Estimated by a model fitted to DFT

Q: What does estimated hybrid DFT (HSE06) give for a complex of vanadium in an interstitial position and a substitutional antimony atom in diamond cubic silicon [Fd-3m] (remark: shallow levels aren't counted)?
A: The donor level (+1/0) above Ev is 0.95 eV.

Q: What does surrogate HSE06 give for an interstitial Ga atom and Sr substituting for Ga side by side in wurtzite GaN [P63mc]?
A: The binding energy (positive if they attract) (Sr_Ga(-1) + Ga_i(+1) → Sr_Ga–Ga_i(0)) is 0.98 eV.

Task: estimate the estimated HSE06 result for In interstitial [0] in SiC (4H).
Answer: migration barrier 2.04 eV

Task: estimate the surrogate HSE06 result for the 1NN complex of interstitial Li with an extra Be atom between lattice sites in rutile GeO2 [P42/mnm] (remark: shallow levels aren't counted).
Answer: thermodynamic +3/+1 level above the valence band 3.43 eV

Task: estimate the surrogate r2SCAN result for vacancy-mediated W diffusion in In2O3 [Ia-3] (bixbyite, on In's site, paired with a vacancy of In, charge -2).
Answer: migration barrier 2.92 eV

Q: What does surrogate HSE06 give for Sc substituting for Si and an extra O atom between lattice sites on neighbouring sites in quartz (SiO2) [P3221]?
A: The binding energy at E_F = mid-gap is 0.52 eV.

Q: What does ML-estimated HSE06 give for the Fe_Hf-W_Hf pair in polar orthorhombic HfO2?
A: The binding energy (attraction positive) for Fe_Hf(-1) + W_Hf(+1) → Fe_Hf–W_Hf(0) is 0.5 eV.

Q: What does ML-estimated HSE06 give for a nearest-neighbor pair of a Ni interstitial and interstitial Cl in h-BN?
A: The reaction energy gain for Cl_i(+1) + Ni_i(+1) → Cl_i–Ni_i(+2) is -0.65 eV.

Q: What does surrogate HSE06 give for the La_Al substitutional defect and one Ni atom in an interstitial position on neighbouring sites in α-Al2O3?
A: The reaction energy gain for La_Al(0) + Ni_i(+1) → La_Al–Ni_i(+1) is 0.3 eV.

Task: estimate the estimated HSE06 result for the O-on-Ge substitution in the first coordination shell of substitutional Al on the Ge site in diamond-cubic Ge [Fd-3m].
Answer: binding energy (positive if they attract) (Al_Ge(-1) + O_Ge(+1) → Al_Ge–O_Ge(0)) 1.42 eV

Q: What does estimated HSE06 give for a nearest-neighbor pair of a nitrogen atom at an interstitial site and boron substituting for carbon in diamond (remark: shallow levels aren't counted)?
A: The (+1/0) level measured from the valence band maximum is 0.14 eV.

Q: What does ML-predicted HSE06 give for hafnium on the zirconium site paired with substitutional indium on the zirconium sublattice in monoclinic ZrO2 (remark: shallow levels aren't counted)?
A: The 0/-1 transition level relative to the CBM (downward) is 4.64 eV.

Task: estimate the ML-estimated HSE06 result for tungsten migration by the interstitial mechanism in Ga2O3 [C2/m] (β-phase, charge +2).
Answer: migration energy 1.25 eV

Task: estimate the estimated HSE06 result for a B atom occupying a Ti site paired with a C atom occupying an O site in anatase TiO2 (remark: shallow levels aren't counted).
Answer: ε(+1/0) − E_V 3.6 eV

Task: estimate the ML-r2SCAN result for In in interstitial configuration [+1] in LaAlO3 (rhombohedral).
Answer: activation energy for migration 1.12 eV

Q: What does ML-predicted HSE06 give for substitutional C on the O sublattice beside a Ba_Hf substitution in HfZrO4 [Pc] (an ordered alloy)?
A: The binding energy when E_F lies at the conduction band's bottom is -1.27 eV.